At the ML model of a learned potential level, amorphous Si35Sb18Se47 shows a ρ of 3.8 g cm⁻³.
At the ML-r²SCAN level, Ca2VO3 [P-3m1] (at 300 K) shows an isotopically pure κ_ph of 26 W/m-K.
According to ML-r²SCAN, triclinic LiAg3Ru2S6O24 [No. 2] has a modulus of rigidity of 18 GPa.
At the ML-r2SCAN with HSE06 band edges level, Nb3Rh on InAlP2(110) (remark: this method failed a lab check) shows an E_c − E_F at the interface of 0.9 eV.
According to ML-RPBE, the monoclinic Co3Sc2Si5 (0 0 1) surface [No. 15] has a RPBE adsorption energy of C of 2.0 eV.
At the ML-r2SCAN and HSE06 level, triclinic NbCaF6 [No. 2] shows an ε_inf of 2.0.
According to ML-r²SCAN, orthorhombic In11Ba3 [No. 71] (remark: without LO-TO splitting) has a highest optical phonon frequency at Γ of 154 1/cm.
At the ML-r²SCAN level, amorphous B-Si (33 at.% Si, balance B, 2.686 g/cc) (remark: a learned potential made the glass) shows an ε_s of 22.
According to ML-r²SCAN, amorphous La37Al34Si29 oxynitride with 34% N (remark: a learned potential made the glass) has an energy of formation of -2.6 eV/atom.
According to ML-r2SCAN+rVV10 with HSE06 band edges, R3m MoS2(0001) on F-43m GaN(110) has a valence band offset (film relative to the substrate) of 0.8 eV.
At the ML-r2SCAN+rVV10 with HSE06 band edges level, monolayer PdS2 in contact with NbN (100) (remark: this method failed a lab check) shows an E_c − E_F at the interface of 0.8 eV.
At the ML-r²SCAN level, the (10-11) surface of SrTi20Ga3C12O7 [P-31m] shows a surface energy of 1.7 J m-2.